Estimates from a network trained on simulations for possibly hypothetical materials (not calculations).

We ran ML-r2SCAN meta-GGA on amorphous In40Si23Sn21Ga16 oxide (remark: a learned potential made the glass) and found that its dielectric constant κ (static) is 11.9.

When C₁₈H₁₈Br₂N₂O₂ (space group P1̄, triclinic) is calculated with ML-r2SCAN+rVV10, the effective mass of electrons is 5.0 m_0.

We ran ML-r2SCAN+rVV10 with HSE06 band edges on a film of β-MoTe₂(001) on monoclinic Ga₄GeO₈(001), coincidence cell 2 (remark: this method failed a lab check) and found that its n-type SBH is 0.27 eV.

When the (112) surface of Hf₆ON₂ (space group Pnnm, orthorhombic) is calculated with ML-r2SCAN+rVV10, the E_surf is 2.48 J m-2.